Machine-learning estimates, not calculations

Crystal, Case, Theory, Eb for neutral defects (isolated defects minus complex) [eV]
bixbyite diindium trioxide, O antisite on the In site adjacent to an interstitial K atom, surrogate HSE06, 1.78